rhombohedral CaGeO3 (space group R-3), La_Ca defect, at the allowed chemical potentials that minimize its formation energy; ML-r2SCAN with HSE06 band edges (remark: further charges may be stable); formation energy (EF = Eg/2) 0.20 eV
a-Ag0.92Ga0.08; ML-r2SCAN with HSE06's shift (remark: a learned potential made the glass; this method failed a lab check); estimated Tauc optical gap 2.06 eV